Within an ML model of the study of adsorption in HSE06+D4 (starting from r2SCAN's structures), the (011) surface of RhNi [Pnma, #62] is found to have a HSE06+D4 adsorption energy of oxygen of 0.24 eV.
Ag2Cu9AuO6 [P-3m1, #164] was studied in ML-HSE, where its estimated bandgap energy equals 1.68 eV.
Within ML-r2SCAN+rVV10, amorphous SiTaZrON (26.9 at.% Si, 6.2 at.% Ta, 5.9 at.% Zr, 20.7 at.% O and 40.3 at.% N) (remark: a learned potential made the glass) is found to have an elastic modulus (E) of 164 GPa.
Within ML-r²SCAN, the (011) surface of Sn3GeO8 [P2, #3] (from the bulk band edges) is found to have an ionization potential (IP) of 8.33 eV.
Within ML-r²SCAN, the (201) surface of HfTi7Al2Ru10 [C2/m, #12] is found to have a surface energy of 3.01 J/m^2.
Within ML-r²SCAN, amorphous HfSiO4 covered by Pd3Y (remark: a learned potential made the glass; this method failed a lab check) is found to have an effective work function (EWF) of 4.34 eV.
Within ML-r²SCAN, Co5Al4P2 [P-3m1, #164] is found to have an estimated bandgap energy of 0.00 eV.
Within ML-r2SCAN+rVV10, a-Al-Zr-La-Ta-O (cation ratio Al:Zr:La:Ta = 54:36:6:4) (remark: a learned potential made the glass) is found to have an energy of formation of -3.43 eV/atom.
Within ML-r2SCAN+rVV10, R-3m NaLuS2(10-14) on Pbca ZnSb(010) (remark: this method failed a lab check) is found to have a work of separation of 0.42 J/m^2.
Within ML-HSE, Ni on Mg's site in MgCd3Te4 [P-43m] (remark: further charges may be stable) is found to have an acceptor level (0/−) above Ev of 1.37 eV.
Within ML-r2SCAN+U, Ag2Co2In(PO4)3 [C2/c, #15] is found to have an estimated bandgap energy of 2.38 eV.
Within ML-HSEsol, Cd2HgO2I2 [C2/m, #12] is found to have an ion-clamped dielectric constant of 4.91.